Estimates, from a fitted model

For each compound: ML-estimated bulk modulus [GPa]; ML-estimated Debye temperature Θ_D [K]; ML-estimated enthalpy of formation from the elements [eV per atom]; ML-estimated volume per atom V₀ [Å³ per atom]
SrEu₂O₄ is 118 360 -3.3 15.31
BaCo₂ is 55 170 0.14 20.5
Cu₂Mo₃N is 269 430 -0.12 12.54
Yb₃InN is 72 250 -1.0 22.5
YbNi is 76 200 -0.34 18.94
CeC₄P₁₂ (space group Im3̄) is 41.1 350 -0.07 19.03
CrFe₂Pt is 186 400 -0.11 12.93
Ti2.4Zr0.6AlCN is 181 670 -1.2 12.84
NaTb(SiO3)2 is 90 500 -3.3 12.71
HFeS₂ is 39.6 280 -0.41 17.12
Zn₀.₇₃Fe₀.₂₇Se is 59 260 -0.73 22.8
Ba₀.₄₂Ni₄Sb₅.₀₃Sn₆.₉₇ is 84 270 -0.27 22.5
Pr₂Sc₄O₉ is 171 560 -3.9 12.80
Er₁.₉₂Lu₀.₀₈Se₃O₉ is 39.2 260 -2.1 15.01
Cu₂.₇Co₀.₃Se₃O₁₀H₂ (space group P1̄) is 36.7 300 -0.9 12.51
KGaC₂O₆ is 59 460 -1.9 11.69
Nb2CoCuSi2 is 196 480 -0.59 13.81
Al₃Pd is 117 430 -0.52 15.76
K₉Sb₂P is 14.5 190 -0.47 39.6
MoSe₂O₉ is 23.4 260 -1.0 14.57
Rb₂CeP₂O₈ is 47.3 330 -2.9 16.53
AgH is 55 230 0.19 11.25
NdGeN is 106 330 -1.1 18.07
KNd3Sb5 (space group P63/mcm) is 49.2 200 -1.0 30.8